# Learned estimates of DFT results (not calculations)

Crystal, Symmetry, Case, Theory, Remark, Result
GaPt2Dy2, No. 71, -, ML-DFT-r2SCAN, -, B_0 122 GPa
hafnium pyroarsenate, No. 15, "Hf self-interstitial, under the most favorable growth conditions for the defect", ML-r2SCAN with HSE06 band edges, further charges may be stable, defect formation energy with E_F halfway between the VBM and CBM 4.35 eV
BiMg2AgS4(102) surface, No. 121, -, ML-r2SCAN+rVV10, -, VBM depth below vacuum 5.65 eV
KUO11N3, No. 15, "K vacancy hopping, ion charge: 1, path: the easiest", ML-HSE06 on a learned potential's paths, -, activation energy for migration 1.21 eV
Li7Pr14Sb7WO45, No. 14, -, ML-DFT-r2SCAN, 4f levels left out, estimated E_gap 3.67 eV
ScCsLi4As2Se, No. 66, -, ML-DFT-HSE06, -, ΔE_f -1.09 eV atom⁻¹
TaFe4Si, P63mc, (0001) surface, ML-DFT-r2SCAN, -, surface energy 2.50 J m-2
OsHf15O32, No. 1, temperature: 300, ML-DFT-r2SCAN, -, direction-averaged phonon thermal conductivity of the isotopically pure crystal at 300 K from the Boltzmann transport equation with r2SCAN 7.0 W/m-K
film of CuAu-I-type MnPt(001) on rhombohedral LaAlO3(11-20), -, -, ML-r2SCAN+rVV10, this method failed a lab check, ideal work of separation 1.64 J m-2
Fm-3m PaN(100) on R-3 ZnSnF6(01-12), -, -, ML-r2SCAN+rVV10 with HSE06 band edges, this method failed a lab check, electron Schottky barrier 0.23 eV
VP4 on AlGaN2(0001), -, -, ML-DFT-r2SCAN, -, interface energy 1.62 J m-2
aluminum containing dissolved selenium at 700 kelvin, -, -, ML-DFT-r2SCAN, -, GB segregation free energy -0.88 eV
fcc vanadium, -, dilute Rh solute, ML-DFT-r2SCAN, -, ΔH_sol (elemental solute reference) -1.67 eV
film of orthorhombic HfSi(001) on orthorhombic LaGaO3(100), -, -, ML-r2SCAN+rVV10, this method failed a lab check, ideal work of separation 2.00 J m-2
Pt3Ag2Ni5Sr6O26, No. 187, -, ML-DFT-HSE06, -, estimated E_gap 0.04 eV
Cr3TeBr7, No. 156, -, ML-r2SCAN+rVV10, -, hole effective mass m_p* 3.8 mₑ
film of orthorhombic PtO2(110) on orthorhombic YF3(010), -, -, ML-r2SCAN+rVV10, this method failed a lab check, ideal work of separation 0.92 J m-2
YAmCr2S6, P-6c2, -, ML-DFT-PBEsol, -, estimated E_gap 0.00 eV
C14H22O8P2S2, No. 2, -, ML-r2SCAN and r2SCAN+rVV10, -, electronic part of the relative permittivity (ε_el) 2.79
"amorphous Ga–Si–Te–Se (18 at.% Ga, 9 at.% Si, 44 at.% Te and 29 at.% Se)", -, -, ML-r2SCAN+D3, a learned potential made the glass, estimated E_gap (excl. tail states) 1.19 eV
"amorphous Ta–Ge–Se–S (13 at.% Ta, 29 at.% Ge, 10 at.% Se and 48 at.% S)", -, -, ML-r2SCAN+D3, a learned potential made the glass, estimated E_gap (excl. tail states) 1.85 eV
PtBi, P63/mmc, -, ML-r2SCAN+rVV10, -, B_0 127 GPa
"amorphous Ge–Si–As–Te–Se (15 at.% Ge, 19 at.% Si, 13 at.% As, 45 at.% Te and 8 at.% Se)", -, -, ML-r2SCAN+D3, a learned potential made the glass, E_form 0.02 eV atom⁻¹
AcLiOTe, No. 129, -, ML-r2SCAN+rVV10, -, estimated E_gap 2.78 eV
TcRa4O6, No. 167, -, ML-DFT-r2SCAN, -, ΔE_f -2.45 eV atom⁻¹
BeGeN2, No. 115, -, "ML-r2SCAN, quasi-harmonic to first order", -, r2SCAN-calculated average linear thermal expansivity at T = 300 K 3.7 ×10⁻⁶ K⁻¹
Pm-3m LaAlO3(110) on P6/mmm YCu5(10-10), -, -, ML-r2SCAN+rVV10, this method failed a lab check, ideal work of separation 1.90 J m-2
Au4Bi4Co2TaSc8, No. 166, -, ML-DFT-r2SCAN, -, elastic shear modulus 40.5 GPa
"film of fcc Cu(111) on tetragonal Nb3B2(100), lattice match 3", -, -, ML-r2SCAN+rVV10, this method failed a lab check, ideal work of separation 3.63 J m-2
In4AuCa5, No. 123, -, ML-DFT-r2SCAN, -, ΔE_f -0.60 eV atom⁻¹
YTa2Zr2N5, R3m, -, ML-DFT-r2SCAN, -, estimated E_gap 0.00 eV
Ni3Ga2La(100) surface, No. 65, -, ML-DFT-r2SCAN, -, vacuum work function 3.80 eV